Estimates for ideal, clean interfaces

ML-predicted r2SCAN+rVV10 run on lanthanum (001) coating on tetragonal zirconia-type hafnium oxide (001) (remark: this method failed a lab check: a work of adhesion's change between two substrates) finished: work of separation = 1.64 J m-2
ML-predicted r2SCAN+rVV10 run on sodium (110) coating on lithium fluoride (110) (remark: this method failed a lab check: a work of adhesion's change between two substrates) finished: work of separation = 0.37 J m-2
ML-predicted r2SCAN+rVV10 run on P63mc AlN(11-20) on F-43m VFeSb(100) finished: work of separation = 1.53 J m-2
ML-predicted r2SCAN+rVV10 run on P6_3/mmc dihafnium sulfide (0001)/Pm-3m YZn (100) interface finished: work of separation = 3.22 J m-2
ML-predicted r2SCAN+rVV10 run on Cmcm scandium monogermanide (001)/Pbcn dimolybdenum carbide (010) interface finished: work of separation = 3.32 J m-2
ML-predicted r2SCAN+rVV10 run on I4_1/a strontium molybdate (001)/I4/mcm tribarium silicate (001) interface finished: work of separation = 0.71 J m-2
ML-predicted r2SCAN+rVV10 run on P4/nmm TaMoN(001) on R-3m Ge4As2Te7(0001) (remark: this method failed a lab check: work of separation) finished: work of separation = 0.86 J m-2
ML-predicted r2SCAN+rVV10 run on P4/mmm CoPt (001)/I4/mcm dihafnium silicide (101) interface finished: work of separation = 4.6 J m-2
ML-predicted r2SCAN+rVV10 run on copper (001) coating on calcium tungstate (112) (remark: this method failed a lab check: a work of adhesion's change between two substrates) finished: work of separation = 0.78 J m-2
ML-predicted r2SCAN+rVV10 run on P6_3/mmc Ti2AlC (0001)/P4/nmm AgLaOS (001) interface (remark: this method failed a lab check: work of separation) finished: work of separation = 3.15 J m-2
ML-predicted r2SCAN+rVV10 run on P4_12_12 Ti5Si4 (001)/P-42_1m barium trisulfide (001) interface (remark: this method failed a lab check: work of separation) finished: work of separation = 3.48 J m-2
ML-predicted r2SCAN+rVV10 run on Fm-3m calcium fluoride (110)/Pnma yttrium chromite (001) interface finished: work of separation = 1.35 J m-2
ML-predicted r2SCAN+rVV10 run on Pm-3m Ba3SnO (110)/Fm-3m lithium bromide (110) interface (remark: this method failed a lab check: work of separation) finished: work of separation = 0.43 J m-2
ML-predicted r2SCAN+rVV10 run on Pnma trinickel boride (010)/P6_3/mmc cobalt (0001) interface finished: work of separation = 4.8 J m-2
ML-predicted r2SCAN+rVV10 run on Pnnm Zr2Se(100) on P-6m2 ZrTe(10-10) finished: work of separation = 0.87 J m-2
ML-predicted r2SCAN+rVV10 run on Fm-3m strontium oxide (100)/Pnma cesium sulfide (100) interface finished: work of separation = 0.3 J m-2
ML-predicted r2SCAN+rVV10 run on Fd-3m ScNi2 (111)/Pa-3 palladium diarsenide (111) interface finished: work of separation = 3.73 J m-2
ML-predicted r2SCAN+rVV10 run on Ia-3 yttrium oxide (110)/P2/c Lu2WO6 (001) interface finished: work of separation = 2.67 J m-2
ML-predicted r2SCAN+rVV10 run on Pm-3m ThRh3 (111)/P6_3/mmc hafnium (0001) interface finished: work of separation = 4.63 J m-2
ML-predicted r2SCAN+rVV10 run on Cu3Au(111) on Sr2TiO4(001) (K2NiF4 structure) (remark: this method failed a lab check: a work of adhesion's change between two substrates) finished: work of separation = 0.91 J m-2
ML-predicted r2SCAN+rVV10 run on R-3m HgIn(01-12) on C2/m NbTe2(20-1) finished: work of separation = 0.66 J m-2
ML-predicted r2SCAN+rVV10 run on Pm-3m Ti3AlN (100)/R-3m LiRhO2 (10-14) interface (remark: this method failed a lab check: work of separation) finished: work of separation = 4.18 J m-2
ML-predicted r2SCAN+rVV10 run on Pnma gadolinium scandate (100)/P-43m copper tantalum selenide (110) interface finished: work of separation = 0.92 J m-2
ML-predicted r2SCAN+rVV10 run on Pnma Ir3Si4 (100)/Fm-3m PaAs (100) interface finished: work of separation = 2.22 J m-2
ML-predicted r2SCAN+rVV10 run on Pmmn copper monotelluride (001)/P4/nmm praseodymium oxybromide (001) interface (remark: this method failed a lab check: work of separation) finished: work of separation = 0.26 J m-2
ML-predicted r2SCAN+rVV10 run on Fd-3m LaPt2 (111)/P-3m1 Li2CeP2 (0001) interface (remark: this method failed a lab check: work of separation) finished: work of separation = 1.83 J m-2
ML-predicted r2SCAN+rVV10 run on Pm-3m LaPd3 (100)/Pa-3 ruthenium diselenide (100) interface (remark: this method failed a lab check: work of separation) finished: work of separation = 2.06 J m-2
ML-predicted r2SCAN+rVV10 run on Pm-3m ScPd3(111) on C2/c SnNb2O6(100) (remark: this method failed a lab check: work of separation) finished: work of separation = 1.61 J m-2
ML-predicted r2SCAN+rVV10 run on P6_3/mmc titanium (0001)/R-3m NaTmS2 (10-14) interface (remark: this method failed a lab check: work of separation) finished: work of separation = 1.86 J m-2
ML-predicted r2SCAN+rVV10 run on Pm-3n tungsten (110)/Pm-3m YPd3 (110) interface finished: work of separation = 4.47 J m-2
ML-predicted r2SCAN+rVV10 run on P6_3/m Nb3Se4 (10-10)/Fm-3m cesium hexachloroplatinate (110) interface (remark: this method failed a lab check: work of separation) finished: work of separation = 0.98 J m-2
ML-predicted r2SCAN+rVV10 run on Pm-3m ruthenium aluminide (100)/P6_3/mmc lanthanum fluoride selenide (10-14) interface (remark: this method failed a lab check: work of separation) finished: work of separation = 2.22 J m-2